These calculated values have been blurred a little, so none is exact

monoclinic zirconium oxide (P2$_1$/c), defect pair of N incorporated on the O sublattice and Cl incorporated on the O sublattice (N$_\text{O}$–Cl$_\text{O}$); approximate hybrid DFT (HSE06) (remark: the host may rearrange around Cl_O–N_O(+2)); ε(+2/0) − E$_v$ 1.83 eV
diamond-cubic elemental silicon, B$_\text{i}$ migration, singly negative; approximate hybrid DFT (HSE06); migration barrier for 3D percolation 1.05 eV
monoclinic hafnium dioxide (P2$_1$/c), defect pair of a vacant O site and W incorporated on the Hf sublattice (Va$_\text{O}$–W$_\text{Hf}$); approximate hybrid DFT (HSE06); ε(+2/+1) − E$_v$ 3.28 eV
hafnium zirconate (Pc), defect pair of Sr incorporated on the Hf sublattice and La incorporated on the Zr sublattice (Sr$_\text{Hf}$–La$_\text{Zr}$), atomically ordered alloy; approximate hybrid DFT (HSE06); ε(-1/-3) − E$_v$ 1.19 eV
wurtzite gallium(III) nitride (P6$_3$mc), defect pair of Mg incorporated on the Ga sublattice and Be incorporated on the Ga sublattice (Mg$_\text{Ga}$–Be$_\text{Ga}$); approximate hybrid DFT (HSE06) (remark: the host may rearrange around Be_Ga–Mg_Ga(+1)); ε(+1/-1) − E$_v$ 0.27 eV
3C-carborundum (F$\bar{4}$3m), defect pair of O incorporated on the C sublattice and B incorporated on the C sublattice (O$_\text{C}$–B$_\text{C}$); approximate hybrid DFT (HSE06); association energy ((B$_\text{C}$–O$_\text{C}$) (q = +1) formed from B$_\text{C}$ (q = -1) + O$_\text{C}$ (q = +2), positive means attraction) 0.78 eV
corundum (aluminium oxide), defect pair of Zn incorporated on the Al sublattice and C incorporated on the Al sublattice (Zn$_\text{Al}$–C$_\text{Al}$); approximate hybrid DFT (HSE06); ε(+2/+1) − E$_v$ 0.67 eV
alpha-quartz SiO2 (P3221), B on Si's site next to interstitial Na; approximate hybrid DFT (HSE06) (remark: the host may rearrange around B_Si–Na_i(-2); some electrons of B_Si–Na_i(-2) may be the host's own); ε(0/-2) − E$_v$ 7.75 eV
beta-gallia, defect pair of Ge incorporated on the Ga sublattice and Fe incorporated on the Ga sublattice (Ge$_\text{Ga}$–Fe$_\text{Ga}$); approximate hybrid DFT (HSE06); association energy (Fermi level at the host's own trapped hole's level, positive means attraction) -0.36 eV